Estimated by a model fitted to DFT

[ML-estimated HSE06] alpha-Al2O3 (R-3c), nearest-neighbor pair of tellurium substituting for oxygen and a beryllium atom occupying an aluminum site: binding energy (positive if they attract) (Fermi level at the valence band's top) = 2.76 eV
[surrogate HSE06] HfZrO4 (Pc), Ta at a Hf site beside Ga in place of one O atom, an ordered alloy (remark: shallow levels aren't counted): transition level above valence band (+4/+2) = 2.57 eV
[estimated HSE06] wurtzite ZnO, Cu interstitial beside a Hf atom occupying a Zn site: binding energy in the neutral charge state = -0.48 eV
[estimated HSE06] diamond-cubic Ge (Fd-3m), N substituting for Ge paired with substitutional P on the Ge sublattice: binding energy (positive if they attract) (Fermi level at mid-gap) = 1.1 eV
[estimated HSE06] cubic GaAs, Lu_Ga substitutional defect immediately neighbouring an empty Ga lattice site: pair binding energy at total charge -3 = 0.28 eV
[ML-estimated r2SCAN] ZnTe (F-43m), Si_Te with a neighbouring V_Te in the -2 charge state, zinc-blende: migration energy = 2.08 eV
[ML-predicted HSE06] zinc-blende BAs, interstitial Hf atoms with charge +4: migration barrier = 2.75 eV
[ML-estimated HSE06] crystalline InGaZnO4, with Ga and Zn ordered in rows, Na_In-Nb_Zn complex: binding energy (positive if they attract) (Fermi level at mid-gap) = 1.98 eV
[ML-predicted HSE06] hexagonal BN, single N vacancy in the first coordination shell of Mg occupying one B site: binding energy (positive if they attract) (Fermi level at the valence band's top) = 2.81 eV
[estimated HSE06] alpha-quartz GeO2, nearest-neighbor pair of substitutional Li on the Ge sublattice and Cd substituting for Ge (remark: shallow levels aren't counted): E(-4/-5) − E_VBM = 4.59 eV
[ML-r2SCAN] CdTe (F-43m), Cr_int carrying total charge +1, zinc-blende: diffusion barrier = 0.55 eV
[ML-HSE06] 4H-SiC, Be on Si's site next to Se on C's site (remark: shallow levels aren't counted): transition level above valence band (+1/0) = 0.05 eV